Estimates, from a fitted model

Actually the ML-estimated Young's modulus of BSiTi6C4 (space group P63/mmc) is 372 GPa.
Actually the ML-estimated Young's modulus of GaAlGe6N6 is 148 GPa.